Machine-learning estimates, not calculations

With ML-estimated r2SCAN+rVV10, we obtain for an orthorhombic ThSe$_{2}$(100)/trigonal Te(10-10) junction a separation work of 0.21 J/m2.
With ML-estimated r2SCAN+rVV10, we obtain for a tetragonal WSi$_{2}$(110)/tetragonal PdHg(101) junction a separation work of 2.43 J/m2.
With ML-estimated r2SCAN+rVV10, we obtain for a hexagonal Pt$_{2}$Ge(10-11)/tetragonal Ti$_{5}$Si$_{4}$(101) junction a separation work of 4.15 J/m2.
With ML-estimated r2SCAN+rVV10, we obtain for a fcc Co(100)/tetragonal TiAl(110) junction a separation work of 4.38 J/m2.